crystal	space group	method	distance to the next conduction band [eV]
C8H20Br4Ga2Pb	P21/c, #14	ML-r²SCAN+rVV10	0.02
V2BiFr3O8	P-3m1, #164	ML-DFT (r2SCAN)	0.04
C28H24BaN2O2S2	P-1	ML-r²SCAN+rVV10	0.08
ordered K0.5Na0.5LaBr4	P2/m, #10	ML-r²SCAN+rVV10	0.03
TaLaSr2O6	P21/c, #14	ML-DFT (r2SCAN)	0.05
GaAg3Cs2S4	Ibam, #72	ML-DFT (r2SCAN)	0.75
lithium zirconium chloride	P-31m, #162	ML-r²SCAN+rVV10	0.00
Ba3Sb2O8	R-3m, #166	ML-DFT (r2SCAN)	1.35
Pd2CaNa2O6	C2/m, #12	ML-DFT (r2SCAN)	0.31
Cu2BiTlCl6	R-3, #148	ML-r²SCAN+rVV10	0.45
NaInAs	C2/m	ML-r²SCAN+rVV10	0.84
C17H11IO2	P21, #4	ML-r²SCAN+rVV10	0.00
barium manganese fluoride	I41/a, #88	ML-DFT (r2SCAN)	2.14
NiSc2O4	Fd-3m, #227	ML-DFT (r2SCAN)	0.05
C4H4FrN3Cl5	P21/c, #14	ML-r²SCAN+rVV10	0.00
C5H5BKF4N	C2/c, #15	ML-r²SCAN+rVV10	0.02
B27H24FeN2	P1, #1	ML-r²SCAN+rVV10	0.83
Tl2GeTe2S	C2/m, #12	ML-r²SCAN+rVV10	0.55
Sr3Lu4O9	R-3	ML-r²SCAN+rVV10	1.16
Ti2NdNaO6	Pmc21, #26	ML-DFT (r2SCAN)	0.02
C15H16ClNO2Cs	P-1	ML-r²SCAN+rVV10	0.18
C7H13SnF3Zr	P21/m, #11	ML-r²SCAN+rVV10	0.00
Hf4SrN6	Cmcm, #63	ML-DFT (r2SCAN)	0.06
CeLiFCl4	C2/m, #12	ML-r²SCAN+rVV10	0.03